# Machine-learning estimates for possibly hypothetical materials

HfSiRh₂ (space group Cmcm) by ML-r2SCAN → mean interband ε2 from 800 to 2500 nm 23.7